Estimates for ideal, clean interfaces

bcc Ta (100)/rhombohedral Th3N4 (0001) interface by surrogate r2SCAN+rVV10 (remark: this method failed a lab check: work of separation) => W_sep 3.07 J/m²
CsCl-type SmRh (111)/cubic LaPt2 (111) interface by surrogate r2SCAN+rVV10 => W_sep 3 J/m²
mullite-type Bi2Al4O9 (010)/cubic BP (110) interface by surrogate r2SCAN+rVV10 => W_sep 0.69 J/m²
Fm-3m LaMg3(111) on R-3m NaLuS2(0001) by surrogate r2SCAN+rVV10 (remark: this method failed a lab check: work of separation) => W_sep 0.96 J/m²
fcc Ag (111)/monoclinic In2Ge2O7 (010) interface by surrogate r2SCAN+rVV10 (remark: this method failed a lab check: work of separation) => W_sep 1.21 J/m²
β-NaN3 (01-12)/rosiaite-type PbSb2O6 (10-12) interface by surrogate r2SCAN+rVV10 => W_sep 0.64 J/m²
rock-salt NdTe (100)/cubic BaO (100) interface by surrogate r2SCAN+rVV10 (remark: this method failed a lab check: work of separation) => W_sep 0.5 J/m²
fluorite-type PtIn2 (111)/cubic HfC (100) interface by surrogate r2SCAN+rVV10 => W_sep 1.37 J/m²